Estimated by a model fitted to DFT

Within surrogate r2SCAN+rVV10, F-43m BeTe(111)A on F-43m GaAs(111)A is found to have a work of separation of 1.21 J m⁻².

Au(110) (Fm3̄m)/AgI(110) (F4̄3m) was studied in surrogate r2SCAN+rVV10 (remark: this method failed a lab check: work of separation), where its work of separation equals 0.94 J m⁻².